Output of a DFT surrogate for real and hypothetical materials (not calculations)

ML-DFT (r2SCAN) gives Ba2PbGe2 [P4/mbm] an absorption cross section per particle volume (C_abs/V) for a small sphere immersed in water, 400 to 700 nm of 16.4 μm²/μm³. ML-DFT (r2SCAN) predicts that Bi2CrO6 [C2/c] (at 300 K) has a CV per unit volume of 2.31 MJ/(m³ K). ML-DFT (r2SCAN) predicts that HfPd2Pt [I4/mmm] has a dip reflectivity R_dip of 46.1 %. ML-DFT (r2SCAN) predicts that MnAl2Ni6Rh7 [Immm] has a Young's modulus of 255 GPa. ML-DFT (r2SCAN) predicts that NbGaGe [Cmcm] has a wavelength of the dip in reflectivity of 580 nm. ML-DFT (r2SCAN) gives Al2Si2O7 [C2/m] a vibrational Helmholtz energy A_vib at 600 K of 27 meV per atom. ML-r²SCAN+rVV10 predicts that Ba6Ca3Mg2Te2O9 [C2] has a predicted hydrostatic deformation potential of the lowest direct gap (dE/d ln V) of -0.27 eV. ML-r²SCAN+rVV10 gives the Cu3Au(111)–baddeleyite-type ZrO2(111) interface an interface distance d_int of 1.88 Å.